formula  space group  method  cohesive energy with SOC [eV atom⁻¹]
triclinic cesium aluminum tin fluoride (CsAlSn₂F₈)  P1̄  ML-DFT (r2SCAN)  4.5
tetragonal La-Cu-Ga compound La₄CuGa₃  P4/mmm  ML-DFT (r2SCAN)  3.9
ScHf2S4  C2/m  ML-r2SCAN+rVV10  6.0
tetragonal barium palladium germanide (BaPd₄Ge₂)  I4/mcm  ML-DFT (r2SCAN)  4.3
cubic platinum telluride (Pt₁₃Te₃)  Fd3̄m  ML-DFT (r2SCAN)  4.6
monoclinic rubidium magnesium telluride (Rb₂Mg₂Te₃)  C2/c  ML-r2SCAN+rVV10  2.9
rhombohedral zirconium copper silver oxide (Zr₂₄Cu₃Ag₉O₄)  R3m  ML-DFT (r2SCAN)  5.2
orthorhombic Hf-Y-Al compound HfYAl₂  Cmcm  ML-DFT (r2SCAN)  4.8